# ML estimates

- Th2Hf5Si3O20 (No. 123): ML-r2SCAN shear modulus G 92 GPa
- BaDy2InGe2Pt3 (No. 164): ML-r2SCAN shear modulus G 36 GPa
- Y20Si4As15 (No. 119): ML-r2SCAN shear modulus G 52 GPa
- LaPtPO (P21/m): ML-r2SCAN shear modulus G 40 GPa
- SrCo2GaN (Cmcm): ML-r2SCAN shear modulus G 57 GPa
- Cr2Ra3O6 (No. 167): ML-r2SCAN shear modulus G 49 GPa
- CuPPt2 (No. 123): ML-r2SCAN shear modulus G 45 GPa
- Fe4Hg2Nb3Zr2 (No. 10): ML-r2SCAN shear modulus G 44 GPa
- Hf5Th2NiRu10 (P-3m1): ML-r2SCAN shear modulus G 66 GPa
- GaPtV (No. 65): ML-r2SCAN shear modulus G 72 GPa
- Ba8Si3Ta4O24 (No. 139): ML-r2SCAN shear modulus G 71 GPa
- CaMg6S5 (No. 12): ML-r2SCAN+rVV10 shear modulus G 38 GPa
- Cr6SeSBr4 (No. 166): ML-r2SCAN shear modulus G 13 GPa
- Bi2AgSbS5 (No. 4): ML-r2SCAN+rVV10 shear modulus G 15 GPa
- PdRe6La3N4 (No. 62): ML-r2SCAN shear modulus G 100 GPa
- Ga8Pd3Mg3 (No. 71): ML-r2SCAN shear modulus G 36 GPa
- Mn2NbGe (Fm-3m): ML-r2SCAN shear modulus G 49 GPa
- NbSc3Zr7As4 (No. 1): ML-r2SCAN shear modulus G 58 GPa
- SnSbSe3 (No. 11): ML-r2SCAN+rVV10 shear modulus G 13 GPa
- Zn12AlHf3 (No. 215): ML-r2SCAN shear modulus G 57 GPa
- TaNb4C5 (R-3m): ML-r2SCAN shear modulus G 214 GPa
- LuZr19Si21Os2C (No. 6): ML-r2SCAN shear modulus G 91 GPa
- Au2AlSeGa2 (No. 9): ML-r2SCAN shear modulus G 22 GPa
- Ga2CuAsTe2 (No. 36): ML-r2SCAN+rVV10 shear modulus G 31 GPa
- In3Zn3Y2 (No. 47): ML-r2SCAN shear modulus G 43 GPa
- CaRh2SiAs (P-3): ML-r2SCAN shear modulus G 50 GPa
- Co2Y2BaSi3O12 (No. 142): ML-r2SCAN+U shear modulus G 76 GPa
- Sn6Sc3Y9Te4 (No. 12): ML-r2SCAN shear modulus G 40 GPa
- Cr11Ru4 (P42/mnm): ML-r2SCAN shear modulus G 97 GPa
- C16H19NO2 (No. 160): ML-r2SCAN+rVV10 shear modulus G 4.8 GPa
- MoTiSr2O6 (No. 12): ML-r2SCAN+U shear modulus G 85 GPa
- V2CuO5 (No. 62): ML-r2SCAN shear modulus G 39 GPa